Estimates, from a fitted model

# ML-estimated formation enthalpy [eV/atom]; ML-estimated average atomic volume [Å³]
LiCo12, -0.01, 11.36
In$_7$Ru$_3$, -0.16, 20.1
Eu$_2$Ge$_2$O$_7$, -2.72, 13.47
Li3TbTe3, -1.32, 25.9
Hg$_2$Ni$_6$Te, -0.09, 14.15
B$_3$FeH$_{12}$, -0.01, 8.47
As$_4$Co$_3$O$_{11}$Tl, -1.38, 13.92
Mg$_2$Sc, -0.10, 23.2
F$_{13}$K$_5$Zr$_2$, -3.61, 15.76
Pr$_5$Pt$_3$, -0.93, 26.0
ErO3Rh, -2.52, 11.19
trigonal FeH$_4$NO$_8$S$_2$ (P321, trigonal), -1.24, 10.37
LaAl$_{0.27}$Ni$_{4.73}$, -0.29, 14.47
cubic Cl$_6$K$_2$Pb (Fm-3m, cubic), -1.51, 28.6
CuPd$_2$Y, -0.70, 16.74
RbICl2O2, -1.04, 24.6
In$_3$Mg$_5$, -0.13, 23.2
Cl$_{39}$Hf$_3$LaS$_6$, -1.00, 28.4
BrErO, -3.28, 20.0
Al$_3$Eu, -0.35, 21.1
CsMg3, 0.00, 36.4
PbNi(RuO3)2, -1.17, 11.34
PrAl1.1Cd1.9, -0.41, 23.2
BaC$_8$, -0.10, 12.13
Cl$_3$KTe, -1.27, 30.7
Fe$_{1.01}$Se$_{0.8}$S$_{0.2}$, -0.40, 18.56
orthorhombic Br$_3$CuRb$_2$ (Pnma, orthorhombic), -1.53, 34.6
Ho$_2$Pt, -0.99, 24.2
monoclinic Hf$_6$Na$_2$O$_{13}$ (C2/m, monoclinic), -3.57, 12.52
cubic O$_4$Sr$_3$ (I-43d, cubic), -2.70, 16.41
KH$_2$RuCO$_5$, -1.38, 11.67
PS$_2$, -0.31, 24.1